crystal, space group, theory, bulk modulus [GPa]
Mg1 N2 Sc3, P6_3/mmc, ML-DFT-r2SCAN, 96
Ca5 Nb1 Ru6, Immm, ML-DFT-r2SCAN, 78
Ga2 Hf4 Sb1 Sn1, P-6m2, ML-DFT-r2SCAN, 112
Pt4InTe2S, P-6m2, ML-DFT-r2SCAN, 110
As1 Cr1 O6 Ta1, P4_2nm, ML-r2SCAN+U, 228
Cr5 Sc4 Ti1, P4/mmm, ML-DFT-r2SCAN, 72
Fe3 Ga3 Ru6 Sn2, Pmma, ML-DFT-r2SCAN, 204
HgMgS2, Cm, ML-DFT-r2SCAN, 57
Co7 Hf6 Si3 Sn3 Ti1, Immm, ML-DFT-r2SCAN, 158
Sr3Ru(TiO)3, P63/m, ML-DFT-r2SCAN, 75
Co2 Rh1 Y6, C2/m, ML-DFT-r2SCAN, 51
P1 Sc1 Th1, P4/nmm, ML-DFT-r2SCAN, 90
Ca3 Mg2 Pt7, Cmmm, ML-DFT-r2SCAN, 118
Ba2 Bi1 In1 O6, Pn-3, ML-DFT-r2SCAN, 126
Ir3 Rh1 Sb4 Se4, R3, ML-DFT-r2SCAN, 138
Mg2 Pd2 Sc1 Si2, C2/m, ML-DFT-r2SCAN, 102